This document contains no calculations or measurements, only machine-learned estimates of what each named method would give. Some random noise has been added.

In the case of an overlayer of TiN(001) on Si2N2O(110) (sinoite structure) with an amount of Cl equivalent to 0.18 ML at the buried interface (remark: not checked against measurements), the relaxed separation work (lower of the values for leaving the impurity on the film or on the substrate) from surrogate r2SCAN is 0.12 J/m2.
[surrogate HSE06] The association energy (energy released on pairing, with all species neutral) for Y2O3 (Ia-3) with one H atom in place of a host O atom sitting right next to a single Se atom replacing O is 0.3 eV.
Applied to SrF2(111) (fluorite structure) covered first with Ti impurities at 1.0e15 cm⁻² and then with Ru(0001) (remark: not checked against measurements), surrogate r2SCAN gives the relaxed separation work as 0.7 J/m².
Our surrogate HSE06 estimate of the binding energy (neutral pair relative to its separate neutral parts, positive if bound) for one S atom in place of a host Ge atom and an interstitial Zn atom on neighbouring sites in Ge is 2.37 eV.
For Cd(0001) in contact with FeSi-type CoSi(110) across an interface containing 3.7 atoms of S per square nanometre (remark: not checked against measurements), we find the surrogate r2SCAN interfacial work of separation (both surfaces relaxed, impurity retained by the one that binds it more strongly) to be 0.52 J/m².
Using surrogate r2SCAN, we find that the impurity-modified work of separation for a film of Rh(111) on SrHfO3(001) (orthorhombic perovskite structure) with O at a dose of 9.6e14 cm^-2 at the interface (remark: not checked against measurements) is about 0.5 J/m².
At the surrogate r2SCAN level, the interfacial segregation energy (energy at the preferred interface site, taking the semiconductor interior as zero) for the Al/Si(110) heterointerface hosting the Co interstitial (remark: an idealized interface) is about -2.57 eV.
According to surrogate HSE06, the defect binding energy (pair and separate parts all uncharged, positive means bound) for Ta substituting for Ge with one Hf atom in an interstitial position as its nearest neighbour in germanium equals about 1.5 eV.
In the case of the Na interstitial at the interface of Si(001) with an overlayer of amorphous Si0.7Ge0.3O2 (remark: an idealized interface; a learned potential made the glass), the interface segregation energy (referenced to the dopant inside the semiconductor, negative if the best interface site attracts it) from surrogate r2SCAN is -4.0 eV.
The value we adopt for the surrogate r2SCAN relaxed work of separation (impurity left on the energetically preferred surface) of an interface holding Cl impurities at 9.2e14 cm⁻² between RuAl(110) and Al2O3(100) (β-gallia structure) (remark: not checked against measurements) is about 0.1 J/m².
